# Machine-learning estimates for possibly hypothetical materials

film of zinc tungstate (010) (P2/c) on cadmium telluride (100) (F-43m) by ML-r2SCAN+rVV10 (remark: this method failed a lab check) -> interface separation energy 0.40 J/m^2
(011)-oriented Cd3Zr2O7 surface (Cmcm, no. 63) by ML-r2SCAN+rVV10 -> valence band maximum below the vacuum level 6.33 eV
SnMn2Zn (P4/mmm, no. 123) by ML-r2SCAN -> predicted band gap Eg 0.00 eV
Mo3Os on 3C-SiC(110) by ML-r2SCAN -> interfacial energy per unit area (γ_int) 2.38 J/m^2
Ra6Ca9Ge10S6O4 (R-3m), neutral Ca vacancy, Ca-rich by ML-r2SCAN+rVV10 -> defect formation enthalpy ΔHf 3.97 eV
zinc sulfide (10-10) (P63mc) [4H polytype] on top of indium nitride (11-20) (P63mc) by ML-r2SCAN+rVV10 with HSE06 band edges -> valence band discontinuity ΔEv (positive if higher in ZnS) -0.27 eV
Cs3Pb2PaS6 (C2/c) by ML-r2SCAN+rVV10 -> average electron effective mass 14.0 m_0
Ta2Co2GaP (Pmc21, no. 26) by ML-r2SCAN+rVV10 -> shear modulus of elasticity 114 GPa
MgBe3Se4 (P-43m, no. 215) by ML-HSE06 -> predicted band gap Eg 3.65 eV
P4/mmm Sr2Nb5O9(001) on I4/mmm Ba2SnO4(001) by ML-r2SCAN+rVV10 with HSE06 band edges (remark: this method failed a lab check) -> n-type Schottky barrier 0.69 eV
a-Zn0.7Be0.3O in contact with 4H-SiC by ML-r2SCAN with hybrid band edges (remark: a learned potential made the glass; this method failed a lab check) -> ΔEc (Zn0.7Be0.3O1 relative to 4H-SiC) -1.12 eV
film of Al3Ca on a-SiO2 by ML-r2SCAN (remark: a learned potential made the glass) -> unrelaxed interfacial separation energy per unit area 1.60 J/m^2
BeGaAlGeN4 (P-1, no. 2) by ML-HSE06 -> predicted band gap Eg 4.59 eV
HfTi4C4 (C2/c, no. 15) by ML-r2SCAN -> predicted band gap Eg 0.00 eV
UTiNi2H6 (Amm2), (111) surface by ML-r2SCAN -> γ_surf 1.22 J/m^2
amorphous Sb49Mg46Ti5 oxide by ML-HSE06 (remark: a learned potential made the glass) -> predicted band gap including tail states 3.98 eV
amorphous Te-As-Sb (26 at.% As and 23 at.% Sb, balance Te) by ML-r2SCAN+D3 (remark: a learned potential made the glass) -> ΔE_form 0.06 eV atom⁻¹
amorphous Zr-N (14 at.% N, balance Zr, 2.463 g/cm3) by ML-r2SCAN+rVV10 (remark: a learned potential made the glass) -> per-atom formation energy -0.35 eV atom⁻¹
film of crystalline MoZrN2 on a-SiO2 by ML-r2SCAN (remark: a learned potential made the glass; this method failed a lab check) -> gate electrode EWF 3.34 eV
Sr4CaSe5 (I4/m) by ML-r2SCAN+rVV10 -> ΔHf -2.37 eV atom⁻¹
SrBe2In2N4 (C2/m, no. 12) by ML-r2SCANh -> static dielectric constant κ 16.9
(010)-oriented CuHg2AlTe4 surface (Pmn21, no. 31) by ML-r2SCAN -> γ_surf 0.13 J/m^2
(101)-oriented CaCu2O4 surface (I41/a, no. 88) by ML-r2SCAN+U -> γ_surf 1.59 J/m^2
CaLaSc5As2 (P4/mmm, no. 123) by ML-r2SCAN -> predicted band gap Eg 0.00 eV
PbCuPuS3 (P21/m) by ML-HSE06 -> optical permittivity ε_opt 8.1
PbBi2ThSi3O12 (P213), (210) surface by ML-RPBE -> E_ads(H) from RPBE -0.19 eV
amorphous magnesium silicon oxide (Si/(Mg+Si) = 0.47) by ML-r2SCAN+rVV10 (remark: a learned potential made the glass) -> per-atom formation energy -2.99 eV atom⁻¹
(221)-oriented Ba2MnSnSe5 surface (Cmc21, no. 36) by ML-r2SCAN+rVV10 -> work function 4.56 eV
copper(100) (Fm-3m)/lanthanum lutetium oxide (111) (Pnma) by ML-r2SCAN+rVV10 with HSE06 band edges (remark: this method failed a lab check) -> n-type Schottky barrier 3.38 eV
C16H13NO2 (P-1, no. 2) by ML-HSE06 -> optical permittivity ε_opt 3.07
MgSiSb2 (Pna21, no. 33), Sb(i) by ML-r2SCAN with HSE06 band edges (remark: further charges may be stable) -> (+/0) defect level above the top of the valence band 0.48 eV
(210)-oriented NbV5Rh2 surface (P-4m2, no. 115) by an ML model of the study of adsorption in HSE06 (starting from r2SCAN's structures) -> E_ads(O) from HSE06 -2.68 eV